Neural-network predictions for known or invented materials (not calculations).

an ML model of a learned potential gives amorphous Ge26Sb9Se65 a mass per unit volume of 4.24 g cm⁻³.